Crystal, Symmetry, System, Functional, Remark, Result
CaIn2O4, R-3m, (0001) surface, ML-r²SCAN+rVV10, -, valence band maximum below the vacuum level 6.49 eV
AgCuZnSnTe4, I-4, "N on Te's site, in the growth that favours it most", ML-r²SCAN+rVV10 with HSE06 band edges, further charges may be stable, defect formation energy with E_F halfway between the VBM and CBM 3.09 eV
GdMgAsO, P4/nmm, -, ML-HSE06 hybrid DFT, -, high-frequency dielectric constant 7.40
NaNb0.75Sb0.25O3/NaTaO3 heterojunction grown on NaNbO3(001), -, -, an ML model of a dielectric-dependent hybrid + spin-orbit coupling, this method failed a lab check, conduction band offset ΔE_c (positive if lower in NaNb0.75Sb0.25O3) 0.60 eV
Sr8Rh2P, C2/m, (101) surface, ML-r2SCAN meta-GGA, -, E_surf 0.40 J/m²
Rb2Sc(HAsO3)2Cl, P-3m1, -, ML-r2SCAN meta-GGA, -, high-frequency dielectric constant 2.76
orthorhombic NaAlF4(010) on rhombohedral Ba2BiSbO6(10-14), -, -, ML-r²SCAN+rVV10, this method failed a lab check, work of separation W_sep 0.46 J/m²
Na4Al3Ag2B3O12, Cc, -, ML-r2SCAN meta-GGA, -, effective mass of electrons 0.61 m₀